{"compound": "SrSn3S4", "space_group": "Pm, #6", "system": "Li incorporated on the Sr sublattice", "method": "ML-r²SCAN+rVV10 with HSE06 band edges", "remark": "further charges may be stable", "ε(0/1-) − Ev [eV]": 0.0}